Compound; Symmetry; System; Functional; Remark; Trap level Et − Ev (-/0) [eV]
dolomite-type MgSn(BO3)2; -; Al on the Sn site (Al(Sn)); ML-DFT-HSE06; further charges may be stable; 0.95
Sr6ZnHf(BO3)6; R-3; B vacancy; ML-DFT-HSE06; further charges may be stable; 2.39
MgGa2N2; No. 2; Co on the Ga site (Co(Ga)); ML-DFT-HSE06; further charges may be stable; 0.78
Ca3BiN; Pm-3m; Pb on Bi's site; ML-r2SCAN with HSE06 band edges; further charges may be stable; 0.08
Rb2Bi2(SeO3)3F2; Cm; Cl on O's site; ML-DFT-HSE06; further charges may be stable; 2.67
AgZn2AlS4; I-42m; Mg on Al's site; ML-r2SCAN with HSE06 band edges; further charges may be stable; 0.45
Cu2S; Pn-3m; Cd on Cu's site; ML-r2SCAN with HSE06 band edges; further charges may be stable; 1.95
Mg6SeS5; No. 12; H on the Se site (H(Se)); ML-DD-RSH-CAM; further charges may be stable; 3.14
ordered Hf0.5Zr0.5O2; No. 65; Al on the Zr site (Al(Zr)); ML-r2SCAN with HSE06 band edges; further charges may be stable; 0.89
InGa2As3; No. 9; Mg on the In site (Mg(In)); ML-DFT-HSE06; further charges may be stable; 0.01
Sr3In2P4; No. 58; Li on the Sr site (Li(Sr)); ML-DD-RSH-CAM; further charges may be stable; 0.03
AgSeH; No. 40; Se on the Ag site (Se(Ag)); ML-r2SCAN with HSE06 band edges; further charges may be stable; 0.72